Furthermore, Ag$_2$Zr$_3$ [#148] exhibits an ML-estimated Debye temperature of 274 K.
Furthermore, SrAgSb$_{0.5}$As$_{0.5}$ exhibits an ML-estimated Debye temperature of 217 K.
Furthermore, InSc exhibits an ML-estimated polycrystalline Poisson's ratio of 0.31.
Furthermore, SmSbPd exhibits an ML-estimated band gap of 0.16 eV.
Furthermore, Ba$_2$Mg$_{0.84}$Cu$_{0.16}$MoO$_6$ exhibits an ML-estimated static dielectric constant of 19.0.
Furthermore, AuRbC$_4$NF$_9$ exhibits an ML-estimated volume per atom V₀ of 14.46 Å³.
Furthermore, ordered Zn$_{0.5}$Cd$_{0.5}$O (#166) exhibits an ML-estimated volume modulus of 144 gigapascals.
Furthermore, FeF exhibits an ML-estimated thermal conductivity of 8 W/(m K).
Furthermore, MnCrSe0.01O3.99 exhibits an ML-estimated direct gap of 2.06 electron-volts.
Furthermore, Y$_3$TeBr$_3$O$_6$ (#176) exhibits an ML-estimated highest phonon frequency of 882 cm-1.
Furthermore, Ba$_9$Sr$_2$B$_{10}$S$_{26}$ exhibits an ML-estimated volume per atom V₀ of 25.0 Å³.
Furthermore, Hg$_3$CdC$_6$O$_6$N$_6$Cl$_2$ exhibits an ML-estimated band gap of 4.1 eV.
Furthermore, Ba$_2$InNb$_{0.9}$Ta$_{0.1}$La$_{0.036}$O$_{6.054}$ [#225] exhibits an ML-estimated static dielectric constant of 22.0.
Furthermore, Ge$_{0.55}$Zr$_{0.45}$O$_2$ exhibits an ML-estimated band gap of 5.4 eV.
Furthermore, Cu$_3$CrPr$_3$P$_6$O$_{12}$ exhibits an ML-estimated Debye temperature of 469 K.
Furthermore, Mg$_{0.1}$Ag$_{0.9}$F exhibits an ML-estimated static dielectric constant of 9.2.